Approximate values: calculated results with some random noise added.

Our approximate r2SCAN with HSE06 band edges estimate of the hole Schottky barrier for ScIr2 on SiGe(110) (remark: this method failed its lab check) is about 1.12 eV.
Property: (3+/2+) defect level above the top of the valence band; system: the La-N pair (La(Hf)–N(O)) in monoclinic HfO₂ (P2₁/c, No. 14) (remark: the host may rearrange around La_Hf–N_O(+3); La_Hf–N_O(+2) has rearranged away from the named sites; the host may rearrange around La_Hf–N_O(+2)); approximate r²SCAN value: about 0.39 eV.
Within the approximate r2SCAN (Ansatz, on VASP's structure) approximation, the E_seg relative to the bulk for the boron dopant replacing silicon at site 1 of atomic plane 2 (coordinated by 4 Si) at the interface between silicon and amorphous Ti₀.₅₀Si₀.₅₀, sample 23 takes the value -0.9 eV.
The approximate HSE functional places the (5+/3+) defect level below the bottom of the conduction band for N on O's site next to Zr on In's site in bixbyite In2O3 (Ia-3) (remark: N_O–Zr_In(+5) may not be converged; N_O–Zr_In(+3) has rearranged away from the named sites) at about 1.7 eV.
Approximate r²SCAN | H in Co at 550 K | segregation energy at the most favorable site | -0.4 eV
The short answer is that the approximate PBE0 (1-/2-) defect level above the top of the valence band for the Si-vacancy pair (Si(Al)–Vac(Al)) in Al1 N1 is about 2.7 eV.
Note that the approximate HSE binding energy E_b (neutral defects, energy released on pairing) for the Te-Zn pair (Te(As)–Zn(Ga)) in CuAu-type In₀.₅Ga₀.₅As (ordered arrangement of the alloy atoms) is 0.7 eV.
At the approximate r²SCAN level, the diffusional activation energy for migration of the Zn(Rh)–Vac(Rh) pair in Rh is 3.38 eV.
